Formula & Space group & Functional & Minimum unscreened plasma frequency [eV] \\
\hline
hexagonal Au$_{2}$BaAs & P6$_{3}$/mmc & ML-r²SCAN & 1.91 \\
PtIn2Bi & R3m & ML-r2SCAN+rVV10 & 5.27 \\